Output of a DFT surrogate for real and hypothetical materials (not simulated directly).

P63/mmc LiO(0001) on C2/m Ga2O3(100) by ML-r²SCAN+rVV10 with HSE06 band edges → valence band offset ΔE_v (positive if lower in Ga2O3) 2.71 eV